Machine-learning estimates, not calculations

3C-SiC, W in place of one C atom beside a Be atom occupying a Si site by ML-estimated HSE06 → reaction energy gain for Be_Si(-1) + W_C(+2) → Be_Si–W_C(+1) 2.65 eV
Hf0.5Zr0.5O2 in hafnia's polar orthorhombic form, with Hf and Zr in alternate (001) planes, Mg in place of one Hf atom next to Mg at a Zr site by ML-estimated HSE06 → binding energy with the Fermi level at mid-gap -0.52 eV